| compound | method | remark | low-frequency dielectric constant |
|---|---|---|---|
| glassy P12.3Y9.2Si8.5Ba4.1O65.8 | ML-DFT-r2SCAN | a learned potential made the glass | 8.4 |
| amorphous Al80Ti13La7 oxynitride with 16% N | ML-DFT-r2SCAN | a learned potential made the glass | 12.2 |